Estimated by a model fitted to DFT

ML-predicted HSE06 run on h-BN (P63/mmc), Ge-on-B substitution paired with an interstitial Cu atom at nearest-neighbour distance (remark: shallow levels aren't counted) finished: ε(0/-1) above the valence band maximum = 5.2 eV
ML-estimated HSE06 run on zinc-blende SiGe (F-43m), Pd_Ge substitution paired with antimony on the silicon site, an ordered alloy (remark: shallow levels aren't counted) finished: transition level above valence band (0/-1) = 0.65 eV
ML-predicted HSE06 run on β-Ga2O3, S replacing an O atom paired with Y at a Ga site finished: fixed-charge binding energy for S_O(+2) + Y_Ga(0) → S_O–Y_Ga(+2) = -0.05 eV
estimated HSE06 run on silicon, nearest-neighbor pair of interstitial Na and an extra, interstitial Co atom finished: pair binding energy at total charge 0 = 0.23 eV
ML-estimated HSE06 run on bixbyite In2O3 (Ia-3), N substituting for O paired with Si at an O site (remark: shallow levels aren't counted) finished: energy of the +3/+1 transition above the valence band top = 2.32 eV
surrogate HSE06 run on 4H-SiC, complex of gold in place of one silicon atom and a sodium atom at an interstitial site (remark: shallow levels aren't counted) finished: transition level above valence band (-1/-2) = 2.25 eV
ML-HSE06 run on alpha-quartz SiO2 (P3221), complex of Ga at a site normally held by Si and P at a site normally held by O at nearest-neighbour separation finished: energy lowering upon pairing, Ga_Si(+1) + P_O(+3) → Ga_Si–P_O(+4) = 5.92 eV
surrogate HSE06 run on germanium, Sb_Ge-Na_i complex finished: equilibrium binding energy at the conduction band's bottom = -0.03 eV
ML-HSE06 run on monoclinic ZrO2, Ba replacing a Zr atom paired with P replacing a Zr atom (remark: shallow levels aren't counted) finished: position of the -1/-3 level above the VBM = 4.59 eV
ML-estimated HSE06 run on rock-salt MgO, C substituting for O adjacent to F occupying one O site finished: binding energy (attraction positive) for C_O(0) + F_O(+1) → C_O–F_O(+1) = 0.12 eV
ML-predicted HSE06 run on sphalerite ZnTe, Te monovacancy in the first coordination shell of Mg at a site normally held by Zn finished: binding energy for all-neutral constituents = 0.35 eV
ML-predicted HSE06 run on polar orthorhombic HfO2, substitutional niobium on the hafnium sublattice beside copper in place of one hafnium atom (remark: shallow levels aren't counted) finished: energy of the 0/-1 transition below the conduction band bottom = 4.41 eV
ML-estimated HSE06 run on cuprite Cu2O, substitutional boron on the copper sublattice next to interstitial sodium finished: binding energy of the neutral pair = 0.25 eV
ML-HSE06 run on diamond, complex of iron substituting for carbon and a H_i interstitial (remark: shallow levels aren't counted) finished: CBM-referenced depth of ε(+1/0) = 3.31 eV
estimated HSE06 run on wurtzite GaN, nearest-neighbor pair of P replacing a Ga atom and C on the N site finished: binding energy (Fermi level at mid-gap) = 1.74 eV
ML-estimated r2SCAN run on Y2O3, interstitially diffusing Co with charge 0, bixbyite finished: rate-limiting migration barrier = 0.8 eV
estimated r2SCAN run on Al2O3, Ru(i) carrying total charge +2, θ-phase finished: long-range migration barrier = 1.38 eV
ML-predicted HSE06 run on YOF, Au interstitial, q = +1, rhombohedral finished: migration barrier = 1.32 eV
ML-predicted r2SCAN run on Si3N4, Pt in interstitial configuration, q = +2, β-phase finished: diffusion barrier = 0.64 eV
ML-estimated HSE06 run on zinc-blende GaAs, W_Ga substitution beside Ga replacing an As atom finished: binding energy (positive if they attract) (between neutral defects) = 2.37 eV
surrogate HSE06 run on α-quartz GeO2 (P3121), one Na atom in an interstitial position immediately neighbouring the Si-on-Ge substitution finished: binding energy in the neutral charge state = 0.06 eV
ML-estimated r2SCAN run on litharge-type SnO, diffusing Ta interstitials in charge state +2 finished: kinetic barrier to long-range diffusion = 0.95 eV
ML-HSE06 run on bulk 2H-MoS2, Al_Mo-V_Mo complex finished: binding energy, neutral complex from neutral partners = 1.17 eV
estimated r2SCAN run on TiC, Zn(C) diffusing via V(C), rock-salt finished: migration barrier = 4.5 eV
ML-estimated r2SCAN run on BAs, Br_int carrying total charge -1, zinc-blende finished: migration barrier = 1.48 eV
ML-estimated HSE06 run on tetragonal SrTiO3 (I4/mcm), N substituting for O and La on the Sr sublattice side by side (remark: shallow levels aren't counted) finished: ε(+6/+5) measured down from the conduction band edge = 2.29 eV
ML-estimated HSE06 run on wurtzite BeO, complex of Ba at a site normally held by Be and N on the O sublattice at nearest-neighbour separation (remark: shallow levels aren't counted) finished: location of ε(-1/-3) above the valence band edge = 9.15 eV
estimated HSE06 run on bulk 2H-WSe2, Re on W's site next to Ta on W's site finished: binding energy (positive if they attract) (Re_W(+1) + Ta_W(-1) → Re_W–Ta_W(0)) = 0.37 eV
ML-HSE06 run on crystalline InGaZnO4, with Ga and Zn ordered in rows, Zn on Ga's site next to interstitial Fe finished: binding energy with pair and constituents neutral = 2.93 eV
estimated HSE06 run on wurtzite AlN, B at a site normally held by Al directly beside Re occupying one Al site finished: complex binding energy for total charge -1 = 0.39 eV
estimated HSE06 run on zircon, ZrSiO4, Sb_Si substitutional defect and P occupying one Si site on neighbouring sites finished: binding energy, neutral complex from neutral partners = 2.08 eV
ML-predicted r2SCAN run on HfSiO4 (I41/amd), interstitially diffusing Se carrying total charge +2, zircon-type finished: migration energy = 0.96 eV